Estimates from a network trained on simulations for materials that may not exist.

With ML-r2SCAN, we obtain for the (310) surface of HgSc2F6 (Fd-3m) an ionization energy of 6.25 eV.

With ML-r2SCAN+rVV10 with HSE06 band edges, we obtain for the TiN (110)–SnSe2 monolayer interface (remark: this method failed a lab check) an n-type barrier height of 0.12 eV.